Neural-network predictions for known or invented materials

Compound & Functional & Remark & Result \\
\hline
a-SiO2/a-HfO2 interface with Te–Ce oxide interlayer (cation ratio 75:25) & ML-r²SCAN & a learned potential made the glass; this method failed a lab check; the HfO2 is largely crystalline & ΔVth -0.74 V \\
Al0.75Ga0.25As0.1875P0.625Sb0.1875/Ge, coherently strained to (001)-oriented Si0.0625Ge0.9375 & ML-HSE06 with spin–orbit coupling & this method failed a lab check & band offset CBM(Ge) − CBM(Al0.75Ga0.25As0.1875P0.625Sb0.1875) 0.1 eV \\